{"compound": "MgMn₂", "space_group": "P6₃/mmc", "method": "ML-r²SCAN", "remark": "without LO-TO splitting", "highest optical phonon frequency at Γ [cm-1]": 304}
{"compound": "Mg5BiB9Te20", "space_group": "P1", "system": "(211) surface", "method": "ML-r2SCAN+rVV10", "surface energy σ [J/m²]": 0.42}
{"compound": "YAg contact to SiGe(110)", "method": "ML-r2SCAN with HSE06 band edges", "remark": "this method failed a lab check", "Schottky barrier Φn [eV]": 0.55}
{"compound": "non-crystalline HfO₂-ZrO₂-SiO₂ (molar ratio 63:34:3)", "method": "ML-r2SCAN+rVV10", "remark": "a learned potential made the glass", "density (d) [g/cc]": 7.94}
{"compound": "Ni₇AlP", "space_group": "Pmmm", "method": "ML-r²SCAN", "predicted energy gap [eV]": 0.00}
{"compound": "BaO", "space_group": "P6₃/mmc", "system": "H at an interstitial site", "method": "an ML model of the study of a defect (r2SCAN, against HSE06's band edges)", "remark": "further charges may be stable", "ΔEf of the defect at midgap under optimal growth conditions for its formation [eV]": 0.68}
{"compound": "SnTeO₄", "space_group": "Pnc2", "system": "neutral missing Te atom, in the tellurium-rich limit", "method": "ML-r²SCAN", "formation energy [eV]": 5.65}
{"compound": "(110) LuNiPb surface", "space_group": "F4̄3m", "method": "ML-RPBE", "adsorption energy of atomic carbon at the GGA-RPBE level [eV]": 2.27}